Estimated by a model fitted to DFT

| formula | functional | remark | W_sep [J m-2] |
|---|---|---|---|
| Imma BaAg2 (011)/Pmn21 WTe2 (001) stack | surrogate r2SCAN+rVV10 | - | 0.81 |
| I-42d CdGeAs2 (101)/F-43m ZnTe (100) stack | surrogate r2SCAN+rVV10 | - | 0.52 |
| P63/mmc Ti2GaN(10-11) on P-6m2 LiPd(10-10) | surrogate r2SCAN+rVV10 | - | 2.83 |
| P63/mmc C (0001)/Fm-3m MgO (100) stack | surrogate r2SCAN+rVV10 | this method failed a lab check: work of separation | 0.41 |
| P-3m1 TiSe2 (0001)/Fdd2 Ag2O3 (010) stack | surrogate r2SCAN+rVV10 | this method failed a lab check: work of separation | 0.79 |
| Fm-3m PtSn2 (111)/P6/mmm ScB2 (10-11) stack | surrogate r2SCAN+rVV10 | - | 1.7 |
| Im-3m Nb (110)/Fd-3m LaMg2 (111) stack | surrogate r2SCAN+rVV10 | - | 2.56 |
| Pnma TiB (001)/P63/mmc MnBi (10-10) stack | surrogate r2SCAN+rVV10 | - | 2.47 |
| I4/mmm NbPd3(001) on P6222 NbGe2(10-11) | surrogate r2SCAN+rVV10 | - | 3.64 |
| Fd-3m LuIr2 (111)/P-3m1 Ag2BaS2 (0001) stack | surrogate r2SCAN+rVV10 | this method failed a lab check: work of separation | 2.35 |
| Pm-3n Nb3Ge (100)/P21/m Pt6Si5 (001) stack | surrogate r2SCAN+rVV10 | - | 4.04 |
| C2/m NbAs2 (20-1)/R3m Ga3PO7 (11-20) stack | surrogate r2SCAN+rVV10 | this method failed a lab check: work of separation | 1.57 |
| P63/mmc Ti2GaN (10-10)/P63/mmc Ti2AlN (10-10) stack | surrogate r2SCAN+rVV10 | - | 4.21 |
| Ce(111) on MoSi2(110) (molybdenum disilicide structure) | surrogate r2SCAN+rVV10 | this method has passed no lab check, and failed one on pairs that react | 2.93 |
| Pmmn RuB2 (001)/P21/m HfTe3 (001) stack | surrogate r2SCAN+rVV10 | - | 1.53 |
| Fm-3m ZrB12 (100)/I41/a CaZnF4 (001) stack | surrogate r2SCAN+rVV10 | this method failed a lab check: work of separation | 1.26 |
| P-3m1 SrMg2Bi2(0001) on P3221 SiO2(01-11) | surrogate r2SCAN+rVV10 | - | 1.62 |
| I4mm BaSrTi2O6 (110) [perovskite (100)]/P-4m2 AlInAs2 (001) [zincblende (100)] stack | surrogate r2SCAN+rVV10 | - | 1.25 |
| Pnnm PtGe2 (010)/Pm-3m SmRh (110) stack | surrogate r2SCAN+rVV10 | - | 2.52 |
| Ba (110) on Co-terminated CoSi (111) (FeSi type) | surrogate r2SCAN+rVV10 | this method has passed no lab check, and failed one on pairs that react | 2.2 |
| P-62m TaN (10-11)/Cmcm TaB (010) stack | surrogate r2SCAN+rVV10 | - | 4.36 |
| I4/mmm MoSi2 (001)/Pm-3m TaIr3 (100) stack | surrogate r2SCAN+rVV10 | - | 5.33 |
| Pm-3m CsPbCl3(100) on Pa-3 RuS2(100) | surrogate r2SCAN+rVV10 | - | 0.58 |
| P63/mmc Na3Sb(10-10) on Cmc21 Al4CO4(110) | surrogate r2SCAN+rVV10 | - | 1.29 |